Neither calculated nor measured, every value below is a machine-learned model's estimate of what the named method would find. Some random noise has been added.

The ML-r2SCAN+rVV10 work of adhesion (energy per area to part the interface into relaxed surfaces, leaving the impurity where the energy is lower) for an interface holding a sheet density of 3.9e14 B atoms per cm² between Cu(001) and W5Si3-type W5Si3(101) (remark: this method has passed no lab check, and failed one on pairs that react) is 4.05 J/m².
Property: relaxed film-substrate work of separation; system: an overlayer of Cu(111) on B-ended aluminium diboride-type MgB2(10-14) with S at 1/3 monolayer coverage at the buried interface (remark: not checked against measurements); ML-r2SCAN value: 1.53 J/m2.
This section concerns a film of W(110) on B-ended CuAl2-type Mo2B(001) with Zr at 4.9 atoms per nm² at the interface (remark: this method has passed no lab check, and failed one on pairs that react), whose relaxed work of separation in ML-r2SCAN+rVV10 is about 2.6 J/m2.
The table lists the ML-r2SCAN interfacial work of separation for NiAl(110) deposited over 1.0e15 atoms/cm² of B on Co2Si-type Ni2Si(210) (remark: not checked against measurements) as about 2.57 J/m2.
In this work, the film-substrate work of separation (including relaxation, with the impurity remaining on the surface where it is more stable) for In(101) on tetragonal zirconia-type HfO2(101) with 1.3e15 Cl atoms per square centimetre trapped beneath the film (remark: not checked against measurements) at the ML-r2SCAN level is 0.12 J/m².
[ML-r2SCAN] The work of adhesion (energy per area to part the interface into relaxed surfaces, leaving the impurity where the energy is lower) for the TiN(001)/CrB-type VB(101) stack with a sheet density of 4.4e14 N atoms per cm² between the layers (remark: not checked against measurements) is 2.0 J/m².
The work of separation (relaxed, with the impurity staying on whichever surface gives the lower energy) for Ti-ended Ti5Si3(10-11) (Mn5Si3 structure) coated with Pb(111), with N at a dose of 1.1e15 cm^-2 at the boundary (remark: not checked against measurements), according to ML-r2SCAN, is 0.4 J/m2.
For the relaxed separation work for the Al(001)/ζ-Fe2N-type Mo2C(110) stack with 12.6 O atoms per square nanometre between the layers (remark: not checked against measurements), the ML-r2SCAN value is about 1.30 J/m2.
Using ML-r2SCAN+rVV10, we find that the relaxed work of separation for TiN(001) on C-ended ζ-Fe2N-type W2C(110) with F at a dose of 7.5e14 cm^-2 where the two meet (remark: this method has passed no lab check, and failed one on pairs that react) is 1.44 J/m2.
Modelling Sn(100) bonded to B-ended aluminium diboride-type ZrB2(0001) with C at a dose of 1.2e15 cm^-2 in between (remark: this method has passed no lab check, and failed one on pairs that react) with ML-r2SCAN+rVV10, one finds that the relaxed work of adhesion is 1.1 J/m2.
We consider a layer of Os(0001) on a substrate of Co2Si-type Ni2Si(210) with O impurities at 1.0e15 cm⁻² sandwiched between them (remark: this method has passed no lab check, and failed one on pairs that react), for which the ML-r2SCAN+rVV10 relaxed film-substrate work of separation is about 1.2 J/m².
For the Bi(0001)/Al-ended 211 MAX-type V2AlC(0001) junction incorporating 6.1e14 F atoms per square centimetre (remark: this method has passed no lab check, and failed one on pairs that react), ML-r2SCAN+rVV10 gives the relaxed work of separation as 0.3 J/m².
Property: relaxed separation work; system: the Os(0001)/MoN(0001) (δ-MoN structure) boundary decorated with a sheet density of 7.0e14 Ti atoms per cm² (remark: not checked against measurements); ML-r2SCAN value: about 3.6 J/m2.
The relaxed interfacial work of separation obtained with ML-r2SCAN for Pd(111) on PdCoO2(01-12) (delafossite structure) with an amount of C equivalent to 0.81 ML trapped beneath the film (remark: not checked against measurements) is about 1.5 J/m2.
Estimated relaxed separation energy per unit area for Al3Sc(111) deposited over a sheet density of 2.9e14 O atoms per cm² on anti-CdI2-type Ta2C(01-11) (remark: this method has passed no lab check, and failed one on pairs that react) (ML-r2SCAN+rVV10): 2.3 J/m².
The value we adopt for the ML-r2SCAN work of adhesion (energy per area to part the interface into relaxed surfaces, leaving the impurity where the energy is lower) of γ-LiAlO2-type LiAlO2(100) coated with Ru(0001), with 2.1 Cl atoms per square nanometre at the boundary (remark: not checked against measurements) is about 0.0 J/m².
The ML-r2SCAN functional places the work of separation after relaxation for the Ir(111)/ZrO2(111) (baddeleyite structure) stack with 3.0 atoms/nm² of Si between the layers (remark: not checked against measurements) at 0.63 J/m2.
